Rough figures, taken from calculations and perturbed at random

Task: estimate the approximate hybrid DFT (HSE06) result for the fluorine–titanium complex (Fᵢ–Ti_Hf) in monoclinic hafnium oxide (remark: Ti_Hf–F_i can rearrange into a lower defect; F_i can rearrange into a lower defect).
Answer: binding energy of the complex (Ti_Hf²⁻ + Fᵢ¹⁻ -> (Ti_Hf-Fᵢ)³⁻, positive = bound) 0.32 eV